Machine-learning estimates, not calculations

estimated r2SCAN run on garnet Y3Al5O12 (space group Ia-3d), Sn hopping between interstitial positions, q = +2 finished: migration barrier = 1.13 eV
ML-predicted HSE06 run on 3C-SiC (space group F-43m), pair made of a substitutional Ti impurity at the Si site and a substitutional Ge impurity at the Si site finished: binding energy (positive if they attract) (between neutral defects) = -0.06 eV
ML-HSE06 run on bixbyite In2O3, pair made of a Co interstitial defect and a substitutional Ga impurity at the In site finished: binding energy (positive if they attract) (Fermi level at the conduction band's bottom) = 0.29 eV
ML-HSE06 run on α-Al2O3 (space group R-3c), pair made of a substitutional In impurity at the Al site and a substitutional Ag impurity at the Al site (remark: shallow levels aren't counted) finished: transition level above valence band (-1/-2) = 2.28 eV